Machine-learning estimates, not calculations

| Crystal | Method | Remark | Interface separation energy [J m-2] |
|---|---|---|---|
| FeCo (110) [Pm-3m] deposited on ScTe (10-10) [P6_3/mmc] | estimated r²SCAN+rVV10 | - | 1.44 |
| TiN (100) [Fm-3m] deposited on CaS (100) [Fm-3m] | estimated r²SCAN+rVV10 | this method failed a lab check: work of separation | 0.54 |
| CuS2 (110) [Pa-3] deposited on BiInO3 (010) [Pna2_1] | estimated r²SCAN+rVV10 | this method failed a lab check: work of separation | 1.13 |
| Pm-3m Cu3Au(100) on Pm-3m TiRu(111) | estimated r²SCAN+rVV10 | - | 3.89 |